ML-r²SCAN gives intermetallic PdZn in P4/mmm, tetragonal an E_f of -0.6 eV atom⁻¹.